Approximate values: calculated results with some random noise added.

[approximate HSE06] The binding energy (EF = Ev + Eg/2, energy released on pairing) for Ga on Sn's site next to Ga on Sn's site in α-SnO (P4/nmm) is 0.47 eV.
What does approximate r2SCAN (Ansatz, on VASP's structure, k points: 4) give for the segregation energy E_seg from the bulk of the P-doped a-Ti0.50Si0.50/Si contact (sample 8, dopant on Si site 2 in the film, coordination 2 Ti + 4 Si)? about -0.62 eV.
For K in the Rh matrix (T = 900 K), we find the approximate r²SCAN ΔG_seg (bulk → GB) to be about -1.96 eV.
Approximate r²SCAN predicts the energy barrier for three-dimensional migration for migration of the manganese interstitial in BAs (F-43m, zinc-blende, q = +1, unpaired electrons: 4) to be about 1.5 eV.
For a system consisting of diffusion of iridium-site cobalt via iridium vacancies in Ir (Fm-3m, fcc), the approximate r²SCAN E_form(vacancy) is about 1.51 eV.
The approximate dielectric-dependent hybrid + SOC result for the valence band offset ΔEv (positive if lower in β-AlGaO3) of the interface of β-Ga1.75Al0.25O3 with β-AlGaO3, coherently strained to (001)-oriented β-AlGaO3 (remark: this method failed a lab check: barrier for holes) is about 0.0 eV.
When antimony substituted for germanium or silicon at the interface of Si0.75Ge0.25 grown on Si(110) (0.6×10¹⁴ per cm²) (remark: the alloy is an ordered stand-in) is treated with approximate r²SCAN, the segregation energy E_seg from the Si0.75Ge0.25 interior is about 0.0 eV.
For the interface of Sr0.5Ba0.5HfO3 with LaYO3, coherently strained to (001)-oriented LaYO3, approximate dielectric-dependent hybrid + SOC gives the valence band offset ΔEv (positive if lower in LaYO3) as about -0.1 eV.
Approximate HSE06 predicts the solute segregation energy ΔE_seg referenced to a bulk-like site in Si for the copper interstitial defect at the interface formed by GaP on the (001) face of silicon (1.69×10¹⁴ per cm²) to be about 0.03 eV.
Density functional theory with approximate HSE06 puts the metastable charge-state transition level (0/-1) under the CBM for La on Hf's site next to interstitial H in monoclinic HfO2 (P21/c) at -0.27 eV.
The approximate r2SCAN+rVV10 with HSE06 band edges prediction for the electron Schottky barrier of CsCl-type ErMg(100) deposited on cubic PtP2(100) (remark: this method failed a lab check: a barrier's change between two metals on one substrate; 4f levels left out) is about 1.33 eV.
Turning to C in place of Ge at the interface of GaAs on Ge(110) (1.46×10¹⁴ per cm²), the approximate r²SCAN solute segregation energy ΔE_seg referenced to a bulk-like site in Ge amounts to about -0.3 eV.
According to approximate r2SCAN+rVV10 with HSE06 band edges, the valence band offset ΔEv (positive if lower in YScO3) for trigonal MgI2(0001) grown on orthorhombic perovskite YScO3(110) equals about -1.0 eV.
